Values estimated by a neural network for known or invented materials (not calculations).

formula & space group & method & result \\
\hline
Pd$_{3}$Ti$_{2}$Si$_{3}$ & #193 & ML-r2SCAN meta-GGA & Debye temperature 438 K \\
Mn$_{3}$AlAs$_{3}$ & #186 & ML-r2SCAN+rVV10 & density 5.01 g/cm³ \\
C$_{24}$H$_{28}$Fe$_{2}$ & #2 & ML-r2SCAN+rVV10 & density 1.56 g/cm³ \\
BaLaFe & #198 & ML-r2SCAN meta-GGA & daylight through a 10 nm film 25.0 % \\